Properties predicted by machine learning for known or invented materials:

the Si1−xGex (x = 0.84375)/Si1−xGex (x = 0.34375) heterojunction, (001) orientation, at the in-plane lattice constant of Si0.75Ge0.25 was studied in ML-HSE06 + SOC (remark: this method failed a lab check), where its hole barrier from the first layer into the second equals 0.53 eV.

the CdS/Al0.8125In0.1875As0.375Sb0.625 heterojunction, (001) orientation, at the in-plane lattice constant of InP was studied in ML-HSE06 + SOC (remark: this method failed a lab check), where its hole barrier from the first layer into the second equals -1.74 eV.

GaAs0.0625Sb0.9375/AlAs0.375Sb0.625 on InAs(110) was studied in ML-HSE06 + SOC (remark: this method failed a lab check), where its hole barrier from the first layer into the second equals 0.58 eV.

Within ML-HSE06 + SOC, the InxAl1−xP (x = 0.625)/InxAl1−xAs (x = 0.4375) heterojunction, (001) orientation, at the in-plane lattice constant of InP (remark: this method failed a lab check) is found to have a hole barrier from the first layer into the second of -0.22 eV.

the InxAl1−xAs (x = 0.8125)/AlAs1−xSbx (x = 0.75) heterojunction, (001) orientation, at the in-plane lattice constant of InAs was studied in ML-HSE06 + SOC (remark: this method failed a lab check), where its hole barrier from the first layer into the second equals -0.16 eV.

the InxGa1−xAs (x = 0.1875)/AlxGa1−xP (x = 0.25) heterojunction, (110) orientation, at the in-plane lattice constant of In0.4375Al0.5625P was studied in ML-HSE06 + SOC (remark: this method failed a lab check), where its hole barrier from the first layer into the second equals 0.62 eV.

Within ML-HSE06 + SOC, In0.0625Al0.8125Ga0.125As0.9375Sb0.0625/Hg0.5625Zn0.125Mg0.3125S0.875Se0.125 on GaAs(001) (remark: this method failed a lab check) is found to have a hole barrier from the first layer into the second of 0.86 eV.

Within ML-HSE06 + SOC, In0.5Ga0.5Sb/In0.625Al0.375As0.8125P0.1875 on InP(001) (remark: this method failed a lab check) is found to have a hole barrier from the first layer into the second of 1.28 eV.

Within ML-HSE06 + SOC, Al0.5Ga0.5As/In0.5625Ga0.4375P on GaAs0.625P0.375(110) (remark: this method failed a lab check) is found to have a hole barrier from the first layer into the second of 0.16 eV.

Within ML-HSE06 + SOC, the Si1−xGex (x = 0.375)/Si1−xGex (x = 0.09375) heterojunction, (001) orientation, at the in-plane lattice constant of Si0.375Ge0.625 (remark: this method failed a lab check) is found to have a hole barrier from the first layer into the second of 0.14 eV.

Within ML-HSE06 + SOC, the ZnO/InxGa1−xN (x = 0.25) heterojunction, (0001) orientation, at the in-plane lattice constant of ZnO (remark: this method failed a lab check) is found to have a hole barrier from the first layer into the second of -0.17 eV.

Within ML-HSE06 + SOC, GaAs0.125P0.875/Al0.9375Ga0.0625As on InAs(001) (remark: this method failed a lab check) is found to have a hole barrier from the first layer into the second of 0.36 eV.

Within ML-HSE06 + SOC, the AlSb/InAs1−xSbx (x = 0.125) heterojunction, (110) orientation, at the in-plane lattice constant of GaSb (remark: this method failed a lab check) is found to have a hole barrier from the first layer into the second of 0.08 eV.

the Al0.5625Ga0.4375As0.9375Sb0.0625/Zn0.4375Cd0.1875Mg0.375S heterojunction, (001) orientation, at the in-plane lattice constant of InP was studied in ML-HSE06 + SOC (remark: this method failed a lab check), where its hole barrier from the first layer into the second equals 1.57 eV.

the CdTe/InAs1−xSbx (x = 0.0625) heterojunction, (001) orientation, at the in-plane lattice constant of GaSb was studied in ML-HSE06 + SOC (remark: this method failed a lab check), where its hole barrier from the first layer into the second equals 0.07 eV.

In0.1875Ga0.8125As0.6875Sb0.3125/Al0.25Ga0.75As0.6875P0.3125 on In0.25Al0.75As(001) was studied in ML-HSE06 + SOC (remark: this method failed a lab check), where its hole barrier from the first layer into the second equals 0.54 eV.

the Sn/Si1−xGex (x = 0.5) heterojunction, (001) orientation, at the in-plane lattice constant of Ge was studied in ML-HSE06 + SOC (remark: this method failed a lab check), where its hole barrier from the first layer into the second equals 0.42 eV.

Within ML-HSE06 + SOC, the In0.25Ga0.75As0.25Sb0.75/Hg0.25Cd0.75S0.125Se0.875 heterojunction, (001) orientation, at the in-plane lattice constant of ZnTe (remark: this method failed a lab check) is found to have a hole barrier from the first layer into the second of 1.14 eV.

AlAs0.5Sb0.5/In0.8125Al0.1875As0.75P0.25 on InAs(110) was studied in ML-HSE06 + SOC (remark: this method failed a lab check), where its hole barrier from the first layer into the second equals 0.14 eV.

Within ML-HSE06 + SOC, the In0.125Al0.5625Ga0.3125N/ZnO heterojunction, (0001) orientation, at the in-plane lattice constant of GaN (remark: this method failed a lab check) is found to have a hole barrier from the first layer into the second of -0.32 eV.

Within ML-HSE06 + SOC, the InP1−xSbx (x = 0.5625)/CdSe heterojunction, (110) orientation, at the in-plane lattice constant of InAs (remark: this method failed a lab check) is found to have a hole barrier from the first layer into the second of 1.25 eV.

Within ML-HSE06 + SOC, the InAs/GaAs1−xPx (x = 0.9375) heterojunction, (001) orientation, at the in-plane lattice constant of GaAs (remark: this method failed a lab check) is found to have a hole barrier from the first layer into the second of 0.60 eV.

Within ML-HSE06 + SOC, the ZnTe/InxAl1−xAs (x = 0.1875) heterojunction, (001) orientation, at the in-plane lattice constant of AlP (remark: this method failed a lab check) is found to have a hole barrier from the first layer into the second of 0.73 eV.

the In0.375Al0.1875Ga0.4375As/AlAs1−xSbx (x = 0.5625) heterojunction, (001) orientation, at the in-plane lattice constant of InP was studied in ML-HSE06 + SOC (remark: this method failed a lab check), where its hole barrier from the first layer into the second equals -0.10 eV.

Within ML-HSE06 + SOC, the InxAl1−xN (x = 0.0625)/In0.375Al0.5Ga0.125N heterojunction, (10−10) orientation, at the in-plane lattice constant of In0.0625Al0.9375N (remark: this method failed a lab check) is found to have a hole barrier from the first layer into the second of -0.86 eV.

Within ML-HSE06 + SOC, In0.9375Al0.0625As0.875Sb0.125/In0.5625Al0.4375As0.4375Sb0.5625 on GaSb(001) (remark: this method failed a lab check) is found to have a hole barrier from the first layer into the second of -0.13 eV.

Within ML-HSE06 + SOC, the AlP/GaAs1−xPx (x = 0.1875) heterojunction, (001) orientation, at the in-plane lattice constant of GaP (remark: this method failed a lab check) is found to have a hole barrier from the first layer into the second of -1.21 eV.

the In0.1875Al0.125Ga0.6875As/In0.6875Ga0.3125As0.3125P0.6875 heterojunction, (001) orientation, at the in-plane lattice constant of GaAs was studied in ML-HSE06 + SOC (remark: this method failed a lab check), where its hole barrier from the first layer into the second equals 0.17 eV.

the InxGa1−xAs (x = 0.9375)/Al0.5625Ga0.4375As0.125Sb0.875 heterojunction, (001) orientation, at the in-plane lattice constant of InAs0.1875P0.8125 was studied in ML-HSE06 + SOC (remark: this method failed a lab check), where its hole barrier from the first layer into the second equals -0.40 eV.

Within ML-HSE06 + SOC, In0.0625Al0.9375P/GaAs0.375Sb0.625 on In0.25Al0.75As(001) (remark: this method failed a lab check) is found to have a hole barrier from the first layer into the second of -1.40 eV.

Within ML-HSE06 + SOC, the InxGa1−xAs (x = 0.375)/Al0.75Ga0.25As0.4375Sb0.5625 heterojunction, (001) orientation, at the in-plane lattice constant of InP (remark: this method failed a lab check) is found to have a hole barrier from the first layer into the second of -0.08 eV.

Within ML-HSE06 + SOC, the AlAs1−xSbx (x = 0.1875)/GaAs1−xPx (x = 0.125) heterojunction, (001) orientation, at the in-plane lattice constant of GaAs (remark: this method failed a lab check) is found to have a hole barrier from the first layer into the second of -0.14 eV.